Surrogate-model predictions for real and hypothetical materials (not simulated directly)

Tl₃In₂ReBr₅F₈ (P2₁, no. 4) | ML-r²SCAN+rVV10 | density 6.01 g/cm3
BiSnBS₄ (P2₁, no. 4), 300 K | ML-r²SCAN+rVV10 | median phonon mean free path for heat conduction 14.0 nm